Estimates from a network trained on simulations for real and hypothetical materials (not simulated directly).

formula & space group & case & theory & remark & result \\
\hline
ordered Hf1.5Ti1.5NbN2O2 & Pm, no. 6 & - & ML-r²SCAN & - & heat of formation -2.3 eV/atom \\
As2KLiSn & P2_1, no. 4 & - & ML-r²SCAN & - & average lattice thermal conductivity κL at room temperature without isotope scattering (Boltzmann transport equation, r2SCAN) 1.6 W/(m K) \\
P4/mmm MnPt(110) on R-3m Ba3As2O8(01-12) & - & - & ML-r2SCAN+rVV10 with HSE06 band edges & this method failed a lab check & electron barrier height 2.1 eV \\
B2BaS4 & P4_2nm, no. 102 & S self-interstitial (S_i) & ML-r2SCAN+rVV10 with HSE06 band edges & further charges may be stable & E(0/-) - E_VBM 2.4 eV \\